Crystal, Symmetry, Case, Theory, Result
NiIn2GeSe6, R3, at 300 K, ML-r2SCAN+U, anharmonic phonon linewidth as a percentage of phonon frequency (weighted by heat capacity) 2.74
NbMn2Co4Bi4, P4/mmm, -, ML-r2SCAN, Fermi velocity vF (rms) 4.10 ×10⁵ m/s
monoclinic SnTc(PO4)2, "C2/m, no. 12", -, ML-HSE06, estimated direct gap Eg^dir 3.20 eV
Cu2Cr3HfSe8, R-3m, -, ML-r2SCAN, bandwidth of hyperbolic dispersion 0.000 eV
Sn2VO3(BO3), P1, -, ML-r2SCAN+rVV10 shifted to the HSE06 gap, absorption threshold for vertical transitions at α = 1 μm⁻¹ 2.45 eV
orthorhombic Ba3In2P4, "Pnnm, no. 58", -, ML-r2SCAN+rVV10 and r2SCAN, electron polaron coupling constant α 0.61
GaCo4In3, I4/mmm, -, ML-r2SCAN, single-crystal elastic constant C66 66.0 GPa
tetragonal W4Pd5Zn, "P4/mmm, no. 123", -, ML-r2SCAN, shear wave velocity 2.67 km/s